Surrogate-model predictions for materials that may not exist (not calculations)

Q: What does ML-r2SCAN+rVV10 with HSE06 band edges give for Sn (100) on top of orthorhombic perovskite-type CaZrO3 (001)?
A: The barrier height Φ_Bn is 1.7 eV.

Task: estimate the ML-r2SCAN+rVV10 with HSE06 band edges result for Cr(110) on LaScO3(100) (orthorhombic perovskite structure).
Answer: barrier height Φ_Bn 1.4 eV

Q: What does ML-r2SCAN+rVV10 with HSE06 band edges give for Hf (0001) on top of scheelite-type CaMoO4 (112)?
A: The barrier height Φ_Bn is 0.6 eV.

Q: What does ML-r2SCAN+rVV10 with HSE06 band edges give for Tl (0001) on top of Zr-terminated orthorhombic perovskite-type SrZrO3 (010)?
A: The barrier height Φ_Bn is 1.7 eV.